Estimates, from a fitted model

# ML-estimated incompressibility [GPa]; ML-estimated formation enthalpy per atom [eV/atom]; ML-estimated volume per atom V₀ [Å³]; ML-estimated fusion temperature [K]; ML-estimated Debye temperature θ_D [K]
In1 K2 Sc1 Se4: 28.0 -1.41 28.1 1200 203
Cd1 La1 S3 (Pnma): 65 -1.59 23.5 1400 260
Nb<sub>2.6</sub>Si<sub>1.4</sub>: 194 -0.63 16.14 2800 492
Ba9 O24 Ti6 Y2: 100 -3.43 15.54 2000 394
Fe4 Gd1 Ge12: 114 -0.19 16.03 1200 377
K24 Si136: 83 -0.09 20.1 1200 487
Br9 Cl3 Ru1 Sb3: 12.3 -0.66 31.7 450 123
Br4 Pt1: 16.3 -0.36 28.3 510 126
Li12Cl2O13: 58 -1.74 9.43 980 580
KNaLa8O13 (C2/c): 101 -3.45 16.26 2100 366
Al1 C1 Mo1 (Cmcm): 197 -0.28 12.08 2100 557
Br3 Ge1: 8.5 -0.72 33.8 300 113
Ir1 Mn1 Pb1: 107 -0.03 19.41 1300 192
Lu6 O12 S1: 158 -3.47 12.71 2200 387
As3 Li1: 30.0 -0.27 22.4 770 257
Br4 Cr1 O1: 13.9 -0.83 26.5 530 150
Gd1 Pb1: 55 -0.70 28.7 1700 175
Er2 Ga2 O7 Sr1: 160 -3.16 12.45 1900 472
C1 Pd1: 170 0.23 11.51 1400 352
Ta7.05Si0.95O0.02: 209 -0.20 17.40 2600 272
Al2 Ca1 Gd2 O7: 179 -3.64 11.07 2100 587
Lu1 O1: 168 -3.09 13.05 2800 349
Ba4 Te7: 30.1 -1.47 39.2 1400 163
Ba1 Cr2 O5 Zn1: 130 -2.43 12.32 1900 432
Li2 N3 Si1 (C2/c): 93 -0.87 9.49 1300 763
Ta<sub>1.92</sub>V<sub>0.08</sub>H: 207 -0.11 12.67 1900 310
Ga2 H8 Ni1 (P4<sub>2</sub>nm): 16.9 0.03 10.58 360 293
Ba1 Ge1 P2: 50 -0.72 25.8 1400 270
Ga1 P1 Pd1 (P-62m): 121 -0.54 15.71 1100 287
Ho2 O2 Te1: 91 -3.27 18.84 2300 275
Sm1.97Bi0.03Ir2O7: 199 -2.28 12.31 1900 396
Ca2 Cs2 F9 Sb1: 32.5 -3.32 18.39 960 237